Approximate values: calculated results with some random noise added.

Note on S on C's site next to Si on C's site in C (Fd-3m): (-1/0) CTL above the VBM with approximate HSE06 is 4.8 eV.
The table lists the approximate HSE06 pair binding energy (energy cost of separating the pair) for Sr$_{\mathrm{Hf}}$′′ + H$_{\mathrm{i}}$′ → (Sr$_{\mathrm{Hf}}$-H$_{\mathrm{i}}$)′′′ for Sr on Hf's site next to interstitial H in monoclinic HfO2 (P21/c) as -0.25 eV.
The approximate r2SCAN grain boundary segregation free energy for titanium containing dissolved zirconium at 550 kelvin is about 0.05 eV.
What does approximate r²SCAN (VASP, relaxed) give for the segregation energy with respect to a bulk site of B_Si at the a-Ni$_{0.50}$Si$_{0.50}$/Si contact (sample 4, plane 1, site 4, neighbours: 2 Ni, 2 Si)? about 0.4 eV.
